Machine-learning estimates, not calculations

Si2N2O (Cmc21), Pt in interstitial configuration in charge state +1, orthorhombic
functional: ML-estimated HSE06
migration energy: 0.61 eV

CaF2 (Fm-3m), interstitial As diffusion, fluorite-type, charge -1
functional: surrogate r2SCAN
migration enthalpy: 0.72 eV